# Estimates from a network trained on simulations for known or invented materials (not first-principles results)

ML-DFT (r2SCAN) run on Fe4Mo2Cr3 in P-3m1 finished: reflectance (550 nm) = 58.3 %
ML-DFT (r2SCAN) run on orthorhombic Rh5OGa6 in Immm, orthorhombic finished: reflectance (550 nm) = 45.1 %
ML-DFT (r2SCAN) run on CaZr7Mo5 in Imm2 finished: reflectance (550 nm) = 56.7 %
ML-DFT (r2SCAN) run on tetragonal Ca8In10Ga3Cu4Ge3Rh12 in P-4m2, tetragonal finished: reflectance (550 nm) = 57.1 %